fwiw the ML-estimated elastic constant C11 of CaRu4Sb12 is 165 GPa

fwiw the ML-estimated formation enthalpy of HfIr is -1.02 eV atom⁻¹

fwiw the ML-estimated band-gap energy of NdH6Al is 2.81 eV

fwiw the ML-estimated band-gap energy of CsCoTe3 is 0.01 eV

fwiw the ML-estimated α_L of Co0.1Cr2.9C is 10.6 10⁻⁶/K

fwiw the ML-estimated band-gap energy of NaRb2BiCl6 is 3.60 eV

fwiw the ML-estimated formation enthalpy of Rb2PbBr6 is -1.39 eV atom⁻¹

fwiw the ML-estimated band-gap energy of Gd0.6Lu0.4VO4 is 3.77 eV

fwiw the ML-estimated characteristic Debye temperature of YSnBi is 228 K

fwiw the ML-estimated total thermal conductivity of Cd0.7Zn0.3SnAs2 is 4.03 W/(m K)

fwiw the ML-estimated band-gap energy of SrRu1.8Os0.2O6 is 0.41 eV

fwiw the ML-estimated refractive index of F2 is 1.4